Within ML-r²SCAN, NaP$_{4}$N$_{7}$ (space group C2/c) is found to have a static permittivity of 8.1.
a NaSb$_{0.5}$Ta$_{0.5}$O$_{3}$/Y$_{0.5}$Bi$_{0.5}$Al$_{0.25}$Sc$_{0.75}$O$_{3}$ heterostructure (substrate: LaScO$_{3}$(001)) was studied in an ML model of a dielectric-dependent hybrid + spin-orbit coupling (remark: this method failed a lab check), where its electron barrier from the first layer into the second equals 0.62 eV.
Within ML-r2SCAN+rVV10, a MoC(10$\bar{1}$0)/Na$_{2}$Te(111) junction (remark: this method failed a lab check) is found to have a work of separation of 0.53 J/m².
Within ML-r²SCAN, amorphous NiB (atomic ratio Ni:B = 76:24) (remark: a learned potential made the glass) is found to have a density of 8.33 g/cm³.
Within ML-r2SCAN+U+rVV10, PuRbCs$_{2}$Cl$_{6}$ (space group P2$_{1}$/c) is found to have a mean electron mass of 43 electron masses.
SmScTe3 (space group Pnma) was studied in ML-r²SCAN (remark: 4f levels left out), where its estimated band gap equals 0.58 eV.
The (112) surface plane of Pd$_{7}$La$_{3}$Ge$_{4}$ (space group C2/m) was studied in ML-r²SCAN, where its work function equals 3.66 eV.
IrGaCa$_{2}$N$_{6}$ (space group C2/m) was studied in ML-PBEsol+U, where its static permittivity equals 20.5.
Within ML-HSE06, W$_{3}$In$_{2}$Sc$_{8}$Rb$_{2}$O$_{25}$ (space group C2/c) is found to have an estimated band gap of 4.52 eV.
ErAu in contact with Ga$_{2}$AsSb(110) was studied in ML-r²SCAN, where its interface energy equals -0.15 J/m².
Within ML-r²SCAN, Sr5CuSiP4 (space group Cm) is found to have an estimated band gap of 0.03 eV.
a KTaO$_{3}$/Ag$_{0.5}$K$_{0.5}$NbO$_{3}$ heterostructure (substrate: GdScO$_{3}$(001)) was studied in an ML model of a dielectric-dependent hybrid + spin-orbit coupling (remark: this method failed a lab check), where its electron barrier from the first layer into the second equals -0.61 eV.
ScAlNaN$_{3}$ (space group P6$_{3}$mc) was studied in ML-r²SCAN, where its estimated band gap equals 1.18 eV.
Within ML-r2SCAN on a learned potential's paths, vacancy-mediated Sn self-diffusion in ordered Sn$_{0.75}$Si$_{0.25}$O$_{2}$ (space group Immm) (ion charge: 2, path: the easiest) is found to have a migration barrier of 2.18 eV.
A neutral missing Te atom (v$_{Te}$) in WCoTeO$_{6}$ (space group P2$_{1}$2$_{1}$2) (in the tellurium-rich limit) was studied in ML-r2SCAN+U, where its defect formation energy equals 5.88 eV.
Within ML-r2SCAN on a learned potential's paths, vacancy-mediated O self-diffusion in β-MoZnO$_{4}$ (ion charge: -2, path: the easiest) is found to have a migration barrier of 0.95 eV.
The (11$\bar{2}$0) surface plane of GaCaSbS (space group P6$_{3}$mc) was studied in ML-r2SCAN+rVV10, where its surface energy equals 0.70 J/m².
Within ML-r²SCAN, a neutral missing Zr atom (v$_{Zr}$) in IrGaNb$_{21}$Zr$_{7}$ (space group R3m) (in the zirconium-rich limit) is found to have a defect formation energy of 3.09 eV.
Within ML-r²SCAN, the (20$\bar{2}$1) surface plane of Ti$_{4}$SiPN$_{2}$ (space group P$\bar{6}$m2) is found to have a surface energy of 1.74 J/m².
S vacancy in CaGdCuS3 (space group Cmcm) was studied in ML-DD-RSH-CAM (remark: further charges may be stable), where its transition level above valence band (0/-1) equals 2.74 eV.
The (110) surface of Zr8N7 (space group C2/m) was studied in ML-r²SCAN, where its surface energy equals 2.22 J/m².
Within ML-r²SCAN, V$_{2}$YLiO$_{6}$ (space group P4$_{2}$/nmc) (remark: without LO-TO splitting) is found to have a top optical phonon of 791 cm⁻¹.
LaC$_{2}$ in contact with CdSe(000$\bar{1}$) was studied in ML-r²SCAN, where its interface energy equals -1.35 J/m².
Within ML-r2SCAN+U and HSE06, LaCrF6 (space group R-3) is found to have an electronic permittivity of 2.30.